Machine-learning estimates, not calculations

| Crystal | Theory | Remark | Work per unit area to separate the interface into two free surfaces [J/m²] |
|---|---|---|---|
| WS<sub>2</sub>(0001)/TeO<sub>3</sub>(0001) interface | ML-r²SCAN+rVV10 | - | 0.85 |
| Ti<sub>8</sub>C<sub>5</sub>(0001)/MgPSe<sub>3</sub>(0001) interface | ML-r²SCAN+rVV10 | this method failed a lab check: work of separation | 3.64 |
| Co<sub>2</sub>MnGa(110)/MnF<sub>2</sub>(110) interface | ML-r²SCAN+rVV10 | this method failed a lab check: work of separation | 0.92 |
| Ti<sub>2</sub>AlC(0001)/CaTiO<sub>3</sub>(001) interface | ML-r²SCAN+rVV10 | this method failed a lab check: work of separation | 2.72 |
| Cmcm CrB(010) on I-4 ZnAl2Se4(001) | ML-r²SCAN+rVV10 | this method failed a lab check: work of separation | 1.95 |
| P-3m1 NiTe2(0001) on R-3m TlBiTe2(10-14) | ML-r²SCAN+rVV10 | this method failed a lab check: work of separation | 0.44 |
| Ccce AuSn4(110) on R-3m KHoS2(0001) | ML-r²SCAN+rVV10 | this method failed a lab check: work of separation | 0.6 |
| YZn(100)/HfSe<sub>3</sub>(101) interface | ML-r²SCAN+rVV10 | this method failed a lab check: work of separation | 3.52 |
| P-6m2 TaN(10-10) on P63/mmc Sr(0001) | ML-r²SCAN+rVV10 | - | 2.05 |
| TmAu(110)/HfH<sub>2</sub>(101) interface | ML-r²SCAN+rVV10 | - | 2.04 |
| cubic CdS(110)/Au<sub>2</sub>O<sub>3</sub>(110) interface | ML-r²SCAN+rVV10 | - | 2.21 |
| F-43m BP(110) on Pnma SnS(100) | ML-r²SCAN+rVV10 | - | 0.45 |
| Pm-3m ScAl3(110) on Pm-3m CuAu3(100) | ML-r²SCAN+rVV10 | - | 3.15 |
| W<sub>5</sub>Si<sub>3</sub>(101)/TbZn(110) interface | ML-r²SCAN+rVV10 | - | 3.37 |
| CoSn(0001)/Cu<sub>3</sub>Ge(100) interface | ML-r²SCAN+rVV10 | - | 3.48 |
| Ti(0001)/Fe<sub>3</sub>C(010) interface | ML-r²SCAN+rVV10 | - | 4.7 |